Estimated by a model fitted to DFT

1. TaSb2(001)/LuNbO4(010) junction: ML-estimated r2SCAN+rVV10 (remark: this method failed a lab check: work of separation) W_sep 1.11 J m⁻²
2. MgH2(110)/VFeSb(110) junction: ML-estimated r2SCAN+rVV10 W_sep 1.58 J m⁻²